The room-temperature ML-estimated atomic volume for CrB2V2H6O12 is approximately 10.11 Å³.